1. Sc2RuAl3 (Immm): ML-r2SCAN meta-GGA rigidity modulus 64 GPa
2. Ta4Sb7Se17 (P3): ML-r2SCAN meta-GGA rigidity modulus 10.6 GPa
3. tetragonal Mg3ZnGe4As8 (P-4, no. 81): ML-r2SCAN+rVV10 rigidity modulus 32.0 GPa
4. LaCuO2 (C2): ML-r2SCAN+rVV10 rigidity modulus 26.1 GPa
5. tetragonal Al4Zn4GaPd7 (P4mm, no. 99): ML-r2SCAN meta-GGA rigidity modulus 43.4 GPa
6. orthorhombic Ba7Be5Mo4N16 (Ima2, no. 46): ML-r2SCAN meta-GGA rigidity modulus 41.4 GPa
7. orthorhombic CoGeBi3Se8 (Cmc2_1, no. 36): ML-r2SCAN meta-GGA rigidity modulus 13.6 GPa
8. trigonal CaScCr2Ge2 (P-3m1, no. 164): ML-r2SCAN meta-GGA rigidity modulus 46.7 GPa
9. monoclinic Dy2Er3Zn5Ga4Sn6Ge5 (C2/m, no. 12): ML-r2SCAN meta-GGA rigidity modulus 43.8 GPa
10. triclinic CaIn6MoO12 (P-1, no. 2): ML-r2SCAN+U rigidity modulus 63 GPa
11. orthorhombic Ta3Hf7Si6 (Amm2, no. 38): ML-r2SCAN meta-GGA rigidity modulus 110 GPa
12. tetragonal La12Zr3Sc (P4/nmm, no. 129): ML-GGA-PBEsol rigidity modulus 18.6 GPa